Properties predicted by machine learning for materials that may not exist (not first-principles results).

a-Se52In48 / ML-r²SCAN+rVV10 (remark: a learned potential made the glass) / formation energy relative to the pure elements: -0.53 eV per atom
amorphous Fe56Zr44 oxide / ML-r²SCAN+rVV10 (remark: a learned potential made the glass) / formation energy relative to the pure elements: -2.92 eV per atom
a-TiO2-Ga2O3-SiO2 (molar ratio 89.6:4.2:6.2) / ML-r²SCAN+rVV10 (remark: a learned potential made the glass) / formation energy relative to the pure elements: -3.19 eV per atom
a-Se35S34As31 / ML-r²SCAN+rVV10 (remark: a learned potential made the glass) / formation energy relative to the pure elements: -0.01 eV per atom
a-Se67Ag33 / ML-r²SCAN+rVV10 (remark: a learned potential made the glass) / formation energy relative to the pure elements: 0.02 eV per atom
a-Al2O3-B2O3-ZrO2-HfO2 (molar ratio 46.3:19:23.1:11.6) / ML-r²SCAN+rVV10 (remark: a learned potential made the glass) / formation energy relative to the pure elements: -3.18 eV per atom
amorphous Hf61Si28Ca11 oxynitride with 23% N / ML-r²SCAN+rVV10 (remark: a learned potential made the glass) / formation energy relative to the pure elements: -2.99 eV per atom
a-B2O3-MgO-Al2O3-SiO2 (molar ratio 51.2:34.6:6.3:7.9) / ML-r²SCAN+rVV10 (remark: a learned potential made the glass) / formation energy relative to the pure elements: -2.70 eV per atom
a-La2O3-P2O5 (molar ratio 84:16) / ML-r²SCAN+rVV10 (remark: a learned potential made the glass) / formation energy relative to the pure elements: -3.58 eV per atom
a-Ta2O5-PbO (molar ratio 75.4:24.6) / ML-r²SCAN+rVV10 (remark: a learned potential made the glass) / formation energy relative to the pure elements: -2.88 eV per atom
amorphous Fe58Co36Si6 oxide / ML-r²SCAN+rVV10 (remark: a learned potential made the glass) / formation energy relative to the pure elements: -1.93 eV per atom
Al83Ca17 metallic glass / ML-DFT (r2SCAN) (remark: a learned potential made the glass) / formation energy relative to the pure elements: -0.05 eV per atom
a-BaO-ZrO2-Ta2O5-Al2O3 (molar ratio 45.2:41.8:9.6:3.4) / ML-r²SCAN+rVV10 (remark: a learned potential made the glass) / formation energy relative to the pure elements: -3.41 eV per atom
a-GeO2-WO3 (molar ratio 57:43) / ML-r²SCAN+rVV10 (remark: a learned potential made the glass) / formation energy relative to the pure elements: -1.93 eV per atom
amorphous Sn29Ti67S4 / ML-r²SCAN+rVV10 (remark: a learned potential made the glass) / formation energy relative to the pure elements: -0.26 eV per atom
a-Y2O3-SiO2-MgO (molar ratio 35.1:58.1:6.8) / ML-r²SCAN+rVV10 (remark: a learned potential made the glass) / formation energy relative to the pure elements: -3.47 eV per atom